Estimated by a model fitted to DFT

formula & symmetry & system & functional & result \\
\hline
zinc-blende GaAs & - & Fe_Ga-Se_As pair & surrogate HSE06 & binding energy of the pair in charge state 0 0.62 eV \\
4H-SiC & - & Na substituting for Si next to a Na atom at an interstitial site & ML-HSE06 & charge-conserving binding energy for Na_Si(-3) + Na_i(+1) → Na_Si–Na_i(-2) 2.09 eV \\
zinc-blende SiGe & - & single H interstitial in the first coordination shell of substitutional Mg on the Ge site, an ordered alloy & ML-predicted HSE06 & binding energy of the neutral pair 1.7 eV \\
B4 ZnO & - & Ga on Zn's site next to Hf on Zn's site & surrogate HSE06 & defect-pair binding energy for Ga_Zn(+1) + Hf_Zn(+2) → Ga_Zn–Hf_Zn(+3) -0.87 eV \\
wurtzite AlN & - & As on N's site next to interstitial Li & estimated HSE06 & binding energy of the complex formed via As_N(+1) + Li_i(+1) → As_N–Li_i(+2) -0.26 eV \\
silicon & - & O_Si-Sb_Si pair & ML-HSE06 & binding energy (positive if they attract) (O_Si(-1) + Sb_Si(+1) → O_Si–Sb_Si(0)) 1.53 eV \\
hexagonal La2O3 & P-3m1 & complex of Sc occupying one La site and Ge occupying one La site at nearest-neighbour separation & surrogate HSE06 & binding energy (attraction positive) for Ge_La(+1) + Sc_La(0) → Ge_La–Sc_La(+1) 0.32 eV \\
Hf0.5Zr0.5O2 in hafnia's polar orthorhombic form, with Hf and Zr in alternate (001) planes & - & nearest-neighbor pair of a Na atom at an interstitial site and N on the O site & ML-HSE06 & E_B (neutral) 3.79 eV \\
α-Al2O3 & - & P_O substitution next to an extra, interstitial Ni atom & ML-predicted HSE06 & energy released by the reaction P_O(-1) + Ni_i(0) → P_O–Ni_i(-1) 0.85 eV \\
MgO & Fm-3m & Be on Mg's site next to interstitial Ni & ML-HSE06 & complex binding energy for total charge -2 1.48 eV \\
monoclinic ZrO2 & - & nearest-neighbour configuration of Si occupying one O site and one Cl atom in an interstitial position & estimated HSE06 & stabilization energy of the pair in Si_O(+4) + Cl_i(+1) → Si_O–Cl_i(+5) 1.13 eV \\
wurtzite GaN & - & F_i-O_i pair & ML-estimated HSE06 & energy gain upon F_i(-1) + O_i(-2) → F_i–O_i(-3) -0.23 eV \\
anatase (TiO2) & - & nearest-neighbor pair of a Li_i interstitial and Hf substituting for Ti & estimated HSE06 & energy lowering upon pairing, Hf_Ti(0) + Li_i(+1) → Hf_Ti–Li_i(+1) -0.09 eV \\
beta-Ga2O3 & - & Ni on Ga's site next to S on O's site & surrogate HSE06 & binding energy (positive if they attract) (Ni_Ga(-1) + S_O(+2) → Ni_Ga–S_O(+1)) 1.57 eV \\
InGaZnO4 & P2/m & complex of aluminum on the zinc site and lanthanum substituting for gallium, an ordered alloy & ML-HSE06 & defect-pair binding energy for Al_Zn(+1) + La_Ga(+1) → Al_Zn–La_Ga(+2) -0.14 eV \\
α-SnO & P4/nmm & complex of Br replacing an O atom and a Ge_Sn substitution & ML-predicted HSE06 & complex binding energy, Br_O(+1) + Ge_Sn(0) → Br_O–Ge_Sn(+1) 0.07 eV \\
cubic Y2O3 & Ia-3 & H_i interstitial beside substitutional Be on the Y sublattice & ML-estimated HSE06 & binding energy of the neutral pair 5.13 eV \\
zinc-blende InP & - & Sn replacing an In atom beside substitutional Na on the In sublattice & surrogate HSE06 & binding energy (positive if they attract) (between neutral defects) 1.6 eV \\
zinc-blende ZnTe & - & Se_Te-Li_i pair & estimated HSE06 & binding energy of the complex formed via Se_Te(0) + Li_i(+1) → Se_Te–Li_i(+1) 0.07 eV \\
rhombohedral LaAlO3 & - & N on O's site next to Ti on Al's site & ML-predicted HSE06 & association energy for N_O(-1) + Ti_Al(0) → N_O–Ti_Al(-1) 0.11 eV \\
monoclinic HfO2 & - & interstitial potassium next to interstitial nickel & estimated HSE06 & pair binding energy at total charge +1 0.18 eV \\
alpha-quartz SiO2 & - & Sn in place of one Si atom paired with Y on the Si site & ML-HSE06 & pair binding energy for a Fermi level at mid-gap -0.08 eV \\
cubic BN & - & nearest-neighbor pair of interstitial Fe and Zr replacing a B atom & ML-estimated HSE06 & binding energy (positive if they attract) (between neutral defects) 1.58 eV \\
2H-WSe2 & P63/mmc & nearest-neighbor pair of carbon substituting for selenium and a barium atom occupying a tungsten site & ML-HSE06 & binding energy associated with Ba_W(+1) + C_Se(0) → Ba_W–C_Se(+1) 1.51 eV \\
zinc-blende GaSb & - & Ta on the Ga sublattice directly beside a single F atom replacing Sb & surrogate HSE06 & charge-neutral pair binding energy 0.62 eV \\
β-Si3N4 & P63/m & Cd_Si-P_Si pair & surrogate HSE06 & binding energy associated with Cd_Si(-1) + P_Si(+1) → Cd_Si–P_Si(0) 1.03 eV \\
2H-MoS2 & P63/mmc & Ca atom occupying a Mo site paired with Nb substituting for Mo & estimated HSE06 & association energy for Ca_Mo(0) + Nb_Mo(-1) → Ca_Mo–Nb_Mo(-1) 0.21 eV \\
2H-WS2 & P63/mmc & single S vacancy immediately neighbouring Cd at a site normally held by W & estimated HSE06 & stabilization energy of the pair in Cd_W(0) + v_S(0) → Cd_W–v_S(0) 1.49 eV \\
germanium & - & Ba_Ge-N_Ge complex & ML-predicted HSE06 & binding energy when E_F lies at the conduction band's bottom 1.94 eV \\
cubic diamond (C) & - & Al_C substitution paired with Zn at a C site & estimated HSE06 & binding energy of the complex formed via Al_C(-1) + Zn_C(0) → Al_C–Zn_C(-1) 2.96 eV \\
In0.5Ga0.5As, with In and Ga in alternate (001) planes (the real alloy is mostly random) & - & Cr interstitial next to an extra, interstitial H atom & ML-estimated HSE06 & fixed-charge binding energy for Cr_i(+1) + H_i(+1) + e⁻ → Cr_i–H_i(+1) 0.16 eV \\